A fitted model's guesses for real and hypothetical materials (not simulated directly)

Q: What does ML-DFT-r2SCAN give for Pb6Ni5As (011) in No. 71?
A: The adsorption energy of CO by r2SCAN is -1.39 eV.

Task: estimate the ML-r2SCAN with HSE06 band edges result for Pt3Sn on Ge(110) (remark: this method failed a lab check).
Answer: electron barrier 0.63 eV